Learned estimates of DFT results for materials that may not exist

Ba₂BiAlTe₅ [Pnma, No. 62]
functional: ML-r2SCAN+rVV10
isotopically pure average lattice thermal conductivity at 300 K (r2SCAN, BTE): 0.69 W m⁻¹ K⁻¹